Output of a DFT surrogate for possibly hypothetical materials (not simulated directly).

Compound & Functional & Remark & Young's modulus of elasticity [GPa] \\
\hline
a-Se41Sb34In16As9 & ML-r2SCAN+rVV10 & a learned potential made the glass & 29.3 \\
a-Ta64N24H12 (2.178 g/cc) & ML-r2SCAN+rVV10 & a learned potential made the glass & 217 \\
a-H35N34Si31 (2.516 g/cc) & ML-r2SCAN+rVV10 & a learned potential made the glass & 145 \\
a-SnO2-ZnO-HfO2 (molar ratio 72:22:6) & ML-r2SCAN+rVV10 & a learned potential made the glass & 125 \\
amorphous Hf65Si29Al6 oxynitride with 50% N & ML-r2SCAN+rVV10 & a learned potential made the glass & 159 \\
a-S35Ga26Se21Te18 & ML-r2SCAN+rVV10 & a learned potential made the glass & 26.3 \\
Fe69Si20Sn11 amorphous alloy & ML-r2SCAN & a learned potential made the glass; the modulus is about 15% above a fully relaxed glass's & 129 \\
amorphous Si42Al32Nb26 oxide & ML-r2SCAN+rVV10 & a learned potential made the glass & 73 \\
a-SiO2-B2O3-SrO (molar ratio 70.7:10.5:18.8) & ML-r2SCAN+rVV10 & a learned potential made the glass & 54 \\
a-SiO2-BaO-Al2O3-Ta2O5 (molar ratio 53.3:35.6:7.2:3.9) & ML-r2SCAN+rVV10 & a learned potential made the glass & 58 \\
amorphous Fe43Co44Ta13 & ML-r2SCAN & a learned potential made the glass; the modulus is about 15% above a fully relaxed glass's & 162 \\
a-Si0.79Y0.21O1.07N0.55 & ML-r2SCAN+rVV10 & a learned potential made the glass & 121 \\
a-WO3-Na2O-SiO2 (molar ratio 61:13:26) & ML-r2SCAN+rVV10 & a learned potential made the glass & 36.6 \\
amorphous H47Al21Si10C22 at 1.943 g/cm³ & ML-r2SCAN+rVV10 & a learned potential made the glass & 94 \\
Ni45Al25Ta23Y7 amorphous alloy & ML-r2SCAN & a learned potential made the glass; the modulus is about 15% above a fully relaxed glass's & 125 \\
a-Ta2O5-La2O3-ZrO2 (molar ratio 42.9:35.7:21.4) & ML-r2SCAN+rVV10 & a learned potential made the glass & 91 \\
a-Si0.91Zr0.09O0.23N1.18 & ML-r2SCAN+rVV10 & a learned potential made the glass & 218 \\
Mo67Nb21Co12 amorphous alloy & ML-r2SCAN & a learned potential made the glass; the modulus is about 15% above a fully relaxed glass's & 151 \\
a-La2O3-Ta2O5-Nb2O5 (molar ratio 40:37:23) & ML-r2SCAN+rVV10 & a learned potential made the glass & 81 \\
Mo51B33In16 amorphous alloy & ML-r2SCAN & a learned potential made the glass; the modulus is about 15% above a fully relaxed glass's & 163 \\
a-Al0.64Te0.25La0.11O0.6N0.68 & ML-r2SCAN+rVV10 & a learned potential made the glass & 122 \\
a-B0.38Si0.3Al0.17La0.15O1.26N0.26 & ML-r2SCAN+rVV10 & a learned potential made the glass & 77 \\
a-H45Y31N24 (2.363 g/cc) & ML-r2SCAN+rVV10 & a learned potential made the glass & 117 \\
Fe77C23 amorphous alloy & ML-r2SCAN & a learned potential made the glass; the modulus is about 15% above a fully relaxed glass's & 177 \\